At the ML-r2SCAN level, Ag2Ge3AuGa4 [P-4m2] shows a compression modulus of 78 GPa. At the ML-r2SCAN level, glassy Si19.5Ta6Zr4.4Zn3.7O66.4 (remark: a learned potential made the glass) shows a DC dielectric constant of 7.7. At the ML-r2SCAN level, the (012) surface of ScVCr2 [Immm] shows a specific surface energy of 1.79 J/m^2. At the ML-HSE06 + spin-orbit coupling level, the Si1−xGex (x = 0.875)/In0.5625Al0.4375As0.125Sb0.875 interface on InP(001) (remark: this method failed a lab check) shows a CBO (second layer relative to the first layer) of 0.54 eV. According to ML-r2SCAN, NaSrHfSbO6 [F-43m] has a formation energy from the elements of -2.74 eV/atom. According to ML-r2SCAN, As3Mo3Ga2Si [P-62m] has a resistivity ρ at 300 K of 110 μΩ-cm. At the ML-r2SCAN level, Al3Pd4In2 [P-3m1] shows an ω_p of 6.43 eV. At the ML-r2SCAN level, KNbO3 [R-3] (at 300 kelvin) shows a lattice thermal conductivity κ_l in the absence of isotopic disorder of 3.6 W/(m K). At the ML-r²SCAN+rVV10 with HSE06 band edges level, Pt on Hg's site in HgS [P3221] (remark: further charges may be stable) shows an acceptor ionization energy (0/−) of 1.66 eV. According to ML-HSE06, BiAlGeO5 [C2/c] has an ion-clamped dielectric constant of 4.23. According to ML-r²SCAN+rVV10, ordered K0.5Na0.5Cl2 [C2/c] has an effective mass of electrons of 2.9 m0. According to ML-r²SCAN+rVV10 with HSE06 band edges, ZnPtF6(01-12) (R-3) on a ScAlN2(010) (Pmc2_1) [wurtzite (10-10)] substrate has a VBO (film relative to the substrate) of -2.02 eV. At the ML-HSE06 level, Cu2Pt3Sn2 [P63/mmc] shows an estimated band gap of 0.00 eV. According to ML-r²SCAN+rVV10 with HSE06 band edges, I41md NbAs(103) on C2/m MgV2O6(001) (remark: this method failed a lab check) has a Schottky barrier height for electrons of 0.73 eV. At the ML-r2SCAN level, amorphous Si88N12 oxynitride with 60% N (remark: a learned potential made the glass) shows a DC dielectric constant of 7.41. At the ML model of the study of adsorption in HSE06 (starting from r²SCAN+rVV10's structures) level, the (0001) surface of SrNi5In [R-3m] shows an energy of adsorption of CO from the Heyd–Scuseria–Ernzerhof (HSE06) functional of -2.08 eV. According to ML-r2SCAN, K2Si2O5 [Pbcn] (temperature: 300) has a κ_L (avg., isotopically pure, 300 K, r2SCAN-BTE) of 1.43 W/(m K). At the ML-r²SCAN+rVV10 with HSE06 band edges level, the interface between Re(0001) and MgWO4(010) (wolframite structure) shows a Schottky barrier height for electrons of 0.63 eV. According to ML-HSE06, YF3 [C2/m] has an ion-clamped dielectric constant of 2.33. According to ML-r²SCAN+rVV10 with HSE06 band edges, PbSb2O6(10-11) (P-31m) on a Si3N4(10-10) (P6_3/m) substrate has a VBO (film relative to the substrate) of -0.55 eV. According to ML-r²SCAN+rVV10, ordered Ba5Zr0.5Ti0.5Se6 [P-1] has an estimated band gap of 0.34 eV. At the ML-r2SCAN level, Mg on GaN(0001) shows an areal energy density of the interface of -0.52 J/m^2. At the ML-HSE06 level, the (110) surface of B3 SrS (from the bulk band edges) shows an E_vac − E_VBM of 5.58 eV. At the ML-r2SCAN level, the (110) surface of AlPt2Ga4 [P4_2/mnm] shows a WF of 4.38 eV. According to ML-r2SCAN, the (081) surface of Co5B6 [Cmmm] has a specific surface energy of 1.93 J/m^2. According to ML-r2SCAN, the (001) surface of Hf4Si5Se [Cmcm] has a WF of 4.71 eV. According to ML-r²SCAN+rVV10, amorphous Hf48Zn28Mo24 oxide (remark: a learned potential made the glass) has a tensile modulus of 99 GPa. At the ML-r²SCAN+rVV10 level, Zr2SiAsSe2 [P-4m2] shows a formation energy from the elements of -1.22 eV/atom. At the ML-r2SCAN level, ordered BeSn0.5Si0.5As2 [I-4] (at 300 kelvin) shows a lattice thermal conductivity κ_l in the absence of isotopic disorder of 38 W/(m K). According to ML-r²SCAN+rVV10, ordered Ra2NBr0.5Cl0.5 [P2/m] has an effective mass of electrons of 0.49 m0. At the ML-HSE06 + spin-orbit coupling level, the In0.375Al0.625As0.1875Sb0.8125/In0.5625Al0.375Ga0.0625Sb interface on In0.5625Ga0.4375Sb(001) (remark: this method failed a lab check) shows a VBO (first layer relative to the second layer) of -0.09 eV. According to ML-r²SCAN+rVV10, 1L-MoSi2N4 on an IrO2(110) electrode has an energy per unit area to separate the interface into unrelaxed slabs of 0.51 J/m^2.